ML-r2SCAN gives the (1-10) surface of Zr6Sc3TiNb3Cu6 in P1 an electron work function of 3.59 eV. an ML model of a dielectric-dependent hybrid + SOC predicts that the LaYO<sub>3</sub>/BiInO<sub>3</sub> heterojunction on YInO<sub>3</sub>(001) (remark: this method failed a lab check) has a CBO (second layer − the first layer) of -2.55 eV. ML-r2SCAN gives Mo<sub>3</sub>Lu on a-Al<sub>2</sub>O<sub>3</sub> (remark: a learned potential made the glass; this method failed a lab check) an eWF of 3.57 eV. ML-r2SCAN predicts that the Pt–Y exchange defect in yttrium platinum nitride Y<sub>4</sub>Pt<sub>2</sub>N in #227 (charge: 0) has an energy cost of swapping two nearby atoms of 4.00 eV. ML-r2SCAN+rVV10 with HSE06 band edges predicts that C on P's site in Sr2CaAlP3 in Pbam (remark: further charges may be stable) has a (0/−1) thermodynamic transition level above the valence band edge of 0.44 eV. an ML model of a dielectric-dependent hybrid + SOC gives the β-Ga<sub>2</sub>O<sub>3</sub>/β-Al<sub>0.5</sub>In<sub>0.5</sub>GaO<sub>3</sub> heterojunction on β-Ga<sub>2</sub>O<sub>3</sub>(010) (remark: this method failed a lab check) a CBO (second layer − the first layer) of -0.12 eV. ML-r2SCAN+rVV10 predicts that Ta(110) on WB(110) (α-MoB structure) (remark: this method failed a lab check) has an interfacial cleavage energy of 4.91 J m⁻². ML-r2SCAN+rVV10 gives amorphous Ti57W26Si17 oxide (remark: a learned potential made the glass) an energy of formation of -2.88 eV atom⁻¹. ML-HSE06 + SOC predicts that Al0.625In0.375As0.25Sb0.75/In0.1875Al0.375Ga0.4375Sb on GaSb(001) (remark: this method failed a lab check) has a VBO (first layer − the second layer) of -0.25 eV. an ML model of a dielectric-dependent hybrid + SOC gives Ca0.5Pb0.5SnO3/PbSn0.5Ti0.5O3 on SrHfO3(001) (remark: this method failed a lab check) a CBO (second layer − the first layer) of 0.09 eV. ML-r2SCAN gives the Mg-Ag-Zn compound MgAg<sub>2</sub>Zn<sub>5</sub> in #139 a modulus of elasticity in shear of 26.1 GPa. ML-r2SCAN+rVV10 gives Ge<sub>2</sub>RuAu<sub>3</sub>Se<sub>14</sub> in #47 a ΔH<sub>f</sub> of -0.10 eV atom⁻¹. ML-r2SCAN gives Ir<sub>3</sub>Fe on a-ZrO<sub>2</sub> (remark: a learned potential made the glass) a work of separation with slabs frozen at the interface geometry of 2.05 J m⁻². ML-r2SCAN predicts that the hafnium gallium nitride Hf<sub>3</sub>GaN in #63 has an intraband plasma frequency of 4.09 eV. ML-r2SCAN predicts that Cu2ON in I41/amd has a modulus of elasticity in shear of 31.7 GPa. ML-r2SCAN predicts that YPd3 in Pm-3m has a modulus of elasticity in shear of 57 GPa.